# Properties predicted by machine learning for real and hypothetical materials (not simulated directly)

Q: What does ML-r2SCAN+rVV10 give for rhombohedral Hg3Mo8Se16 (R-3) (remark: without LO-TO splitting)?
A: The ω_max(Γ) is 326 1/cm.

Q: What does ML-r2SCAN+rVV10 give for orthorhombic FrK4Cl5 (Immm) (remark: without LO-TO splitting)?
A: The ω_max(Γ) is 194 1/cm.

Q: What does ML-r²SCAN give for monoclinic K5CaLaTi2F22 (Cm) (remark: without LO-TO splitting)?
A: The ω_max(Γ) is 680 1/cm.

Q: What does ML-r²SCAN give for orthorhombic Hf2ZrSb4As2O21 (Aea2) (remark: without LO-TO splitting)?
A: The ω_max(Γ) is 881 1/cm.

Q: What does ML-r²SCAN give for hexagonal SnBi2W3 (P6_3/mmc) (remark: without LO-TO splitting)?
A: The ω_max(Γ) is 248 1/cm.

Task: estimate the ML-r2SCAN+rVV10 result for cubic Sr3Si2P4 (P-43m) (remark: without LO-TO splitting).
Answer: ω_max(Γ) 493 1/cm

Task: estimate the ML-r2SCAN+rVV10 result for orthorhombic barium titanium sulfide (Cmc2_1) (remark: without LO-TO splitting).
Answer: ω_max(Γ) 425 1/cm

Task: estimate the ML-r²SCAN result for orthorhombic Sc3Mn2Al3SnTe12 (Pnma) (remark: without LO-TO splitting).
Answer: ω_max(Γ) 340 1/cm

Task: estimate the ML-r²SCAN result for Ba6Gd2Te3O18 (P-1) (remark: without LO-TO splitting).
Answer: ω_max(Γ) 765 1/cm

Task: estimate the ML-r2SCAN+rVV10 result for monoclinic C7H7PbN7O (Cc) (remark: without LO-TO splitting).
Answer: ω_max(Γ) 3394 1/cm

Task: estimate the ML-r2SCAN+rVV10 result for monoclinic InTbS2 (C2/m) (remark: without LO-TO splitting).
Answer: ω_max(Γ) 294 1/cm

Q: What does ML-r²SCAN give for Ca3Sc3TaSi2O14 (P321) (remark: without LO-TO splitting)?
A: The ω_max(Γ) is 985 1/cm.

Task: estimate the ML-r²SCAN result for tetragonal Rb2NaNbOF5 (I4mm) (remark: without LO-TO splitting).
Answer: ω_max(Γ) 753 1/cm

Q: What does ML-r²SCAN give for Na3CaBeNbF12 (P-1) (remark: without LO-TO splitting)?
A: The ω_max(Γ) is 848 1/cm.

Q: What does ML-r²SCAN give for Sr3Pt4Ge4 (I-43m) (remark: without LO-TO splitting)?
A: The ω_max(Γ) is 255 1/cm.

Q: What does ML-r2SCAN+rVV10 give for hexagonal W2MoS6 (P-6m2) (remark: without LO-TO splitting)?
A: The ω_max(Γ) is 468 1/cm.

Task: estimate the ML-r2SCAN+rVV10 result for tetragonal PrTeAt (P4/nmm) (remark: without LO-TO splitting).
Answer: ω_max(Γ) 146 1/cm

Task: estimate the ML-HSE result for rhombohedral thulium borate (R-3c) (remark: without LO-TO splitting).
Answer: ω_max(Γ) 1273 1/cm

Q: What does ML-r²SCAN give for HgZnS2 (P-4m2) (remark: without LO-TO splitting)?
A: The ω_max(Γ) is 298 1/cm.

Q: What does ML-r²SCAN give for rhombohedral Ba3Bi3TaO12 (R-3m) (remark: without LO-TO splitting)?
A: The ω_max(Γ) is 694 1/cm.

Q: What does ML-r²SCAN give for rhombohedral Rb4Ca2Ti9O22 (R-3) (remark: without LO-TO splitting)?
A: The ω_max(Γ) is 847 1/cm.

Task: estimate the ML-r2SCAN+U result for triclinic Mg2WMoO6 (P1) (remark: without LO-TO splitting).
Answer: ω_max(Γ) 768 1/cm

Task: estimate the ML-r2SCAN+rVV10 result for rhombohedral Zn4SrTe5 (R-3m) (remark: without LO-TO splitting).
Answer: ω_max(Γ) 218 1/cm

Task: estimate the ML-r2SCAN+U result for PbFe(SeO4)2 (C2/m) (remark: without LO-TO splitting).
Answer: ω_max(Γ) 921 1/cm

Task: estimate the ML-r2SCAN+rVV10 result for orthorhombic Sr3PN (Imma) (remark: without LO-TO splitting).
Answer: ω_max(Γ) 426 1/cm

Task: estimate the ML-r2SCAN+rVV10 result for triclinic GaC6H2O4N2·2H2O (P-1) (remark: without LO-TO splitting).
Answer: ω_max(Γ) 3538 1/cm

Task: estimate the ML-r²SCAN result for CaC2Al2 (I4/mmm) (remark: without LO-TO splitting).
Answer: ω_max(Γ) 704 1/cm

Task: estimate the ML-r²SCAN result for tetragonal SrSnN2 (P4/nmm) (remark: without LO-TO splitting).
Answer: ω_max(Γ) 697 1/cm

Q: What does ML-HSEsol give for tetragonal MgHgSn2P4 (I-4) (remark: without LO-TO splitting)?
A: The ω_max(Γ) is 376 1/cm.

Q: What does ML-r²SCAN give for cubic TiGe23N32 (P-43m) (remark: without LO-TO splitting)?
A: The ω_max(Γ) is 874 1/cm.

Q: What does ML-r2SCAN+rVV10 give for orthorhombic DyTeBr (Pmmn) (remark: without LO-TO splitting)?
A: The ω_max(Γ) is 175 1/cm.

Q: What does ML-HSE give for monoclinic yttrium formate (P2_1/m) (remark: without LO-TO splitting)?
A: The ω_max(Γ) is 3370 1/cm.